ML estimates for possibly hypothetical materials (not simulated directly)

an ML model of the study of a defect (r2SCAN+rVV10, against HSE06's band edges) gives In(Sn) in rhodium tin chloride RhSnCl5 (P21/c, no. 14) (remark: further charges may be stable) a defect's formation energy in mid-gap, under the growth that favours it of 1.30 eV.
an ML model of a dielectric-dependent hybrid with spin–orbit coupling predicts that the KxAg1−xNbO3 (x = 0.5)–Ba0.5Pb0.5Hf0.75Ti0.25O3 heterointerface, coherently strained to (001)-oriented CaZrO3 (remark: this method failed a lab check) has a hole barrier from the first layer into the second of -0.28 eV.
ML-r2SCAN+rVV10 predicts that W(110) bonded to quartz-type GeO2(0001) (remark: this method failed a lab check) has a work of separation of 1.32 J/m².
ML-HSE06 gives ThGeO4 (thorium germanate) (I41/a, no. 88) a static dielectric constant of 17.4.
ML-r2SCAN+rVV10 gives C2PS3Y6 (20-1) (C2/m, no. 12) a work function of 3.36 eV.
ML-r2SCAN+rVV10 with HSE06 band edges predicts that Au(111) on Li3PO4(110) (lithiophosphate structure) has an electron barrier of 5.44 eV.
ML-HSE06 predicts that CaY2AlO5Cl (P-1) has an estimated band gap of 5.96 eV.
ML-HSE06 predicts that BGa2Gd4NaO11 (P-1, no. 2) has an estimated band gap of 5.52 eV.